Machine-learning estimates, not calculations

According to ML-r2SCAN+rVV10, P3121 BeF2(10-10) on I4/mmm Sr2TiO4(110) has a work of separation of 1.5 J/m². According to ML-r2SCAN+rVV10, TiAl(101) on NaCl(001) (rock salt structure) (remark: this method failed a lab check: a work of adhesion's change between two substrates) has a work of separation of 0.4 J/m². According to ML-r2SCAN+rVV10, P6222 NbGe2(10-10) on P213 PdGa(100) has a work of separation of 2.5 J/m². At the ML-r2SCAN+rVV10 level, AuSn(0001) [P6_3/mmc] on CaF2(110) [Fm-3m] (remark: this method failed a lab check: work of separation) shows a work of separation of 0.3 J/m².